Estimates for ideal, clean interfaces

Task: estimate the surrogate r2SCAN+rVV10 result for MgCu2-type HfMo2(110)/orthorhombic barium metaniobate (010) (remark: this method failed a lab check: work of separation).
Answer: work of separation (WoS) 2.3 J/m^2

Task: estimate the surrogate r2SCAN+rVV10 result for hexagonal yttrium disilicide (10-11)/orthorhombic YGe(111).
Answer: work of separation (WoS) 1.6 J/m^2

Task: estimate the surrogate r2SCAN+rVV10 result for P63/mmc Be(0001) on Im-3m K(111).
Answer: work of separation (WoS) 1.2 J/m^2

Task: estimate the surrogate r2SCAN+rVV10 result for a CuAu(101)/Ca-terminated orthorhombic perovskite-type calcium titanate (010) stack (remark: this method failed a lab check: a work of adhesion's change between two substrates).
Answer: interfacial cleavage energy 0.9 J/m^2

Task: estimate the surrogate r2SCAN+rVV10 result for hexagonal holmium(0001)/rhombohedral aluminum carbide (0001) (remark: this method failed a lab check: work of separation).
Answer: work of separation (WoS) 1.8 J/m^2

Q: What does surrogate r2SCAN+rVV10 give for body-centered cubic lithium(110)/monoclinic Ir4Si5(10-1)?
A: The work of separation (WoS) is 2.5 J/m^2.

Task: estimate the surrogate r2SCAN+rVV10 result for α-GaF3(0001)/orthorhombic Li2PdO2(001).
Answer: work of separation (WoS) 0.8 J/m^2

Task: estimate the surrogate r2SCAN+rVV10 result for cubic zinc sulfide (110)/cubic copper tantalum sulfide (110).
Answer: work of separation (WoS) 0.8 J/m^2

Task: estimate the surrogate r2SCAN+rVV10 result for Fm-3m TiN(100) on P63/mmc Ti2GaN(0001).
Answer: work of separation (WoS) 3.1 J/m^2

Q: What does surrogate r2SCAN+rVV10 give for B1 cadmium oxide (100)/zinc-blende silver iodide (110)?
A: The work of separation (WoS) is 0.5 J/m^2.

Q: What does surrogate r2SCAN+rVV10 give for cubic tetrairon nitride (100)/tetragonal TiAlN2(110) [rock salt (100)]?
A: The work of separation (WoS) is 3.2 J/m^2.

Task: estimate the surrogate r2SCAN+rVV10 result for P63/mmc PtSn(10-11) on P63mc BeO(10-10) (remark: this method failed a lab check: work of separation).
Answer: work of separation (WoS) 0.8 J/m^2

Q: What does surrogate r2SCAN+rVV10 give for tetragonal yttrium disilicide (101)/rhombohedral nickel(II) sulfide (11-20)?
A: The work of separation (WoS) is 2.3 J/m^2.

Task: estimate the surrogate r2SCAN+rVV10 result for cubic Laves phase YRh2(111)/orthorhombic perovskite neodymium gallate (110) (remark: this method failed a lab check: work of separation).
Answer: work of separation (WoS) 2.6 J/m^2

Task: estimate the surrogate r2SCAN+rVV10 result for hexagonal titanium(0001)/orthorhombic Ti3B4(001).
Answer: work of separation (WoS) 3.8 J/m^2

Q: What does surrogate r2SCAN+rVV10 give for I4/mcm W5Si3(100) on Pm-3m VTc(100)?
A: The work of separation (WoS) is 4 J/m^2.

Q: What does surrogate r2SCAN+rVV10 give for an AgMg(110)/rock salt-type tantalum carbide (001) stack (remark: this method has passed no lab check, and failed one on pairs that react)?
A: The interfacial cleavage energy is 1.6 J/m^2.

Task: estimate the surrogate r2SCAN+rVV10 result for A15 Nb3Au(110)/rhombohedral RbLaS2(10-14) (remark: this method failed a lab check: work of separation).
Answer: work of separation (WoS) 1.3 J/m^2

Q: What does surrogate r2SCAN+rVV10 give for inverse perovskite Ti3InN(100)/orthorhombic Pd2B(010)?
A: The work of separation (WoS) is 3.1 J/m^2.

Task: estimate the surrogate r2SCAN+rVV10 result for a gold(001)/Al-terminated aluminium diboride-type aluminum diboride (0001) stack (remark: this method has passed no lab check, and failed one on pairs that react).
Answer: interfacial cleavage energy 3.1 J/m^2

Task: estimate the surrogate r2SCAN+rVV10 result for Immm RbO(001) on Fd-3m Ge(100).
Answer: work of separation (WoS) 0.4 J/m^2

Task: estimate the surrogate r2SCAN+rVV10 result for hexagonal iron monostannide (0001)/cubic LaZn(111).
Answer: work of separation (WoS) 2.7 J/m^2

Q: What does surrogate r2SCAN+rVV10 give for orthorhombic BiTi8O7(010)/orthorhombic Sr3As4(010) (remark: this method failed a lab check: work of separation)?
A: The work of separation (WoS) is 1.1 J/m^2.

Task: estimate the surrogate r2SCAN+rVV10 result for trigonal Sb2Te(0001)/rhombohedral sodium azide (01-12) (remark: this method failed a lab check: work of separation).
Answer: work of separation (WoS) 0.2 J/m^2

Task: estimate the surrogate r2SCAN+rVV10 result for hexagonal ruthenium(0001)/rhombohedral arsenic(0001).
Answer: work of separation (WoS) 2.3 J/m^2

Task: estimate the surrogate r2SCAN+rVV10 result for hexagonal scandium oxysulfide (0001)/orthorhombic yttrium orthoaluminate (110).
Answer: work of separation (WoS) 1.1 J/m^2

Task: estimate the surrogate r2SCAN+rVV10 result for monoclinic molybdenum dioxide (010)/cubic LaMg(111).
Answer: work of separation (WoS) 3.4 J/m^2

Task: estimate the surrogate r2SCAN+rVV10 result for I4/mcm Mo5Ge3(101) on Pmc21 AlGaN2(100) [wurtzite (11-20)] (remark: this method failed a lab check: work of separation).
Answer: work of separation (WoS) 2.5 J/m^2

Q: What does surrogate r2SCAN+rVV10 give for orthorhombic OsAs2(010)/cubic zinc ferrite (111)?
A: The work of separation (WoS) is 1.3 J/m^2.

Task: estimate the surrogate r2SCAN+rVV10 result for cubic vanadium dihydride (110)/orthorhombic scandium monosilicide (010).
Answer: work of separation (WoS) 3.1 J/m^2

Task: estimate the surrogate r2SCAN+rVV10 result for F-43m BN(110) on P21/c As2Se3(010).
Answer: work of separation (WoS) 0.3 J/m^2

Q: What does surrogate r2SCAN+rVV10 give for hexagonal tungsten carbide (10-11)/hexagonal aluminum diboride (10-12)?
A: The work of separation (WoS) is 3.9 J/m^2.